{"compound": "ZnMg2Te3 (021) surface", "space_group": "Cmc2_1", "system": "from the bulk band edges", "method": "ML-hybrid DFT (HSE06)", "ionisation energy [eV]": 6.2}